Surrogate-model predictions for possibly hypothetical materials (not calculations):

[ML-r2SCAN] Ru3Te8 (space group #148) (remark: probably metallic, and in good metals electrons carry most of the heat): minimum lattice thermal conductivity = 0.620 W/(m K)
[ML-r2SCAN] Al5Pd4Ga (space group P4/mmm) (remark: probably metallic, and in good metals electrons carry most of the heat): minimum lattice thermal conductivity = 0.95 W/(m K)